Surrogate-model predictions

Crystal & Space group & System & Method & Migration barrier [eV] \\
\hline
C & Fd-3m & B migration by the interstitial mechanism, diamond-cubic, charge 0 & ML-estimated r2SCAN & 1.46 \\
monoclinic zirconium(IV) oxide & - & iron–vacancy pair moving on the zirconium sublattice, q=-5 & ML-predicted r2SCAN & 2.4 \\
wurtzite beryllium monoxide & - & S$_{i}$ migration, q=-2 & ML-r2SCAN & 2.39 \\
β-gallium sesquioxide & - & Se$_{i}$ migration, q=+4 & ML-predicted r2SCAN & 1.29 \\